Surrogate-model predictions

hexagonal PtSn (10-11) on a rhombohedral Sr2NI (0001) substrate
functional: estimated r2SCAN+rVV10
remark: this method failed a lab check: work of separation
interface separation energy: 0.43 J/m²

fluorite-type NiSi2 (110) on a C15 NdPt2 (110) substrate
functional: estimated r2SCAN+rVV10
interface separation energy: 3.13 J/m²

monoclinic Pt3Si (110) on a trigonal SnS2 (0001) substrate
functional: estimated r2SCAN+rVV10
remark: this method failed a lab check: work of separation
interface separation energy: 0.92 J/m²

P6322 Ni3N(10-11) on I4/mcm CoSn2(101)
functional: estimated r2SCAN+rVV10
interface separation energy: 3.4 J/m²

TaN (10-11) (P-62m) on a kagome CoSn (10-10) substrate
functional: estimated r2SCAN+rVV10
interface separation energy: 2.69 J/m²

hexagonal Cd (0001) on a TiSi2 (111) (Fddd) substrate
functional: estimated r2SCAN+rVV10
interface separation energy: 1 J/m²

TaN (11-20) (P-6m2) on an orthorhombic YF3 (101) substrate
functional: estimated r2SCAN+rVV10
remark: this method failed a lab check: work of separation
interface separation energy: 0.96 J/m²

orthorhombic W2C (101) on a hexagonal Sm (0001) substrate
functional: estimated r2SCAN+rVV10
interface separation energy: 3.89 J/m²

cubic SrZrO3 (100) on a chalcopyrite MgGeP2 (001) substrate
functional: estimated r2SCAN+rVV10
interface separation energy: 1.48 J/m²

orthorhombic ScAlN2 (110) [wurtzite (10-10)] on an orthorhombic CrSBr (001) substrate
functional: estimated r2SCAN+rVV10
interface separation energy: 0.44 J/m²

trigonal SrGeTeO6 (11-20) on a monoclinic ZnSiO3 (100) substrate
functional: estimated r2SCAN+rVV10
interface separation energy: 1.27 J/m²

Pm-3m Ni3Si(111) on Pm-3m FeNi3(110)
functional: estimated r2SCAN+rVV10
interface separation energy: 4.03 J/m²

A15 Nb3Te (110) on a bcc Nb (110) substrate
functional: estimated r2SCAN+rVV10
interface separation energy: 4.36 J/m²

hexagonal NbSe2 (0001) on a rhombohedral TlBiTe2 (0001) substrate
functional: estimated r2SCAN+rVV10
remark: this method failed a lab check: work of separation
interface separation energy: 0.39 J/m²

orthorhombic CuTe (001) on a hexagonal ZnO (10-10) substrate
functional: estimated r2SCAN+rVV10
remark: this method failed a lab check: work of separation
interface separation energy: 0.42 J/m²

orthorhombic BaNb2O6 (010) on a monoclinic HfSe3 (001) substrate
functional: estimated r2SCAN+rVV10
interface separation energy: 0.27 J/m²